Estimates for ideal, clean interfaces

Compound & Method & Remark & Result \\
\hline
FeP$_{2}$ (010) (Pnnm)/NaBiO$_{3}$ (0001) (R-3) & ML-predicted r2SCAN+rVV10 & - & interface separation energy 0.3 J m-2 \\
NaScO$_{2}$ (10-14) (R-3m)/CdSe (110) (F-43m) & ML-predicted r2SCAN+rVV10 & - & interface separation energy 0.4 J m-2 \\
MgAg (100) (Pm-3m)/WS$_{2}$ (0001) (P6$_{3}$/mmc) & ML-predicted r2SCAN+rVV10 & this method failed a lab check: work of separation & interface separation energy 0.9 J m-2 \\
MgAu (100) (Pm-3m)/NbAs (001) (I4$_{1}$md) & ML-predicted r2SCAN+rVV10 & - & interface separation energy 3.2 J m-2 \\
AgMg (110)/ZnWO$_{4}$ (010) interface & ML-predicted r2SCAN+rVV10 & this method failed a lab check: a work of adhesion's change between two substrates & work of interfacial separation per unit area 1 J m-2 \\
Al(111) on TiSi2(001) (C54 structure) & ML-predicted r2SCAN+rVV10 & this method has passed no lab check, and failed one on pairs that react & work of interfacial separation per unit area 2.4 J m-2 \\
HfSe$_{2}$ (0001) (P-3m1)/AlF$_{3}$ (10-11) (R-3c) & ML-predicted r2SCAN+rVV10 & - & interface separation energy 0.1 J m-2 \\
Fm-3m CdF2(110) on Fm-3m PbSe(110) & ML-predicted r2SCAN+rVV10 & - & interface separation energy 0.7 J m-2 \\